compound & method & remark & p-type Schottky barrier [eV] \\
\hline
W2B/AlGaN2(10-10) Schottky junction & ML-r2SCAN with HSE06 band edges & this method failed a lab check & 2.7 \\
Au2Bi/diamond(110) Schottky junction & ML-r2SCAN with HSE06 band edges & this method failed a lab check & 1.3 \\
MgAg/SiGe(001) Schottky junction & ML-r2SCAN with HSE06 band edges & this method failed a lab check & 0.4 \\
ZrH on Si(111), with segregated La & ML-r2SCAN with HSE06 band edges & this method failed a lab check & 0.8 \\
MgB2/GaAs(110) Schottky junction & ML-r2SCAN with HSE06 band edges & this method failed a lab check & 0.7 \\
HfSi2 on diamond(111) & ML-r2SCAN with HSE06 band edges & this method failed a lab check & 1.2 \\
V2Ga5/diamond(110) Schottky junction & ML-r2SCAN with HSE06 band edges & this method failed a lab check & 1.0 \\
Pd2Si on InAlP2(001) & ML-r2SCAN with HSE06 band edges & this method failed a lab check & 1.0 \\
HfC/c-BN(110) Schottky junction & ML-r2SCAN with HSE06 band edges & this method failed a lab check & 2.8 \\
MgGa2/InGaAs2(001) Schottky junction & ML-r2SCAN with HSE06 band edges & this method failed a lab check & 0.7 \\
Pd5In3 on AlN(10-10) & ML-r2SCAN with HSE06 band edges & this method failed a lab check & 2.4 \\
Au2Ga on GaN(10-10) & ML-r2SCAN with HSE06 band edges & this method failed a lab check & 2.1 \\
Mg3La/Si(110) Schottky junction & ML-r2SCAN with HSE06 band edges & this method failed a lab check & 0.7 \\
LaPt2/ZnO(0001) Schottky junction & ML-r2SCAN with HSE06 band edges & this method failed a lab check & 3.0 \\
TiAl on Ge(001) & ML-r2SCAN with HSE06 band edges & this method failed a lab check & 0.2 \\
LaIr5/Si(111) Schottky junction & ML-r2SCAN with HSE06 band edges & this method failed a lab check & 0.5 \\
La2Sb/Ga2AsSb(001) Schottky junction & ML-r2SCAN with HSE06 band edges & this method failed a lab check & 0.6 \\
VNi2/CdS(000-1) Schottky junction & ML-r2SCAN with HSE06 band edges & this method failed a lab check & 1.8 \\
Ni2In3/Si(110) Schottky junction, with interfacial In & ML-r2SCAN with HSE06 band edges & this method failed a lab check & 0.5 \\
TaRu on α-Ga2O3(0001) & ML-r2SCAN with HSE06 band edges & this method failed a lab check & 4.4 \\
Hf/c-BN(110) Schottky junction & ML-r2SCAN with HSE06 band edges & this method failed a lab check & 2.5 \\
TiH2/3C-SiC(110) Schottky junction & ML-r2SCAN with HSE06 band edges & this method failed a lab check & 1.9 \\
Pt3Zn/c-BN(110) Schottky junction & ML-r2SCAN with HSE06 band edges & this method failed a lab check & 2.8 \\
Hf5Si3/Si(110) Schottky junction, with interfacial Ag & ML-r2SCAN with HSE06 band edges & this method failed a lab check & 0.7 \\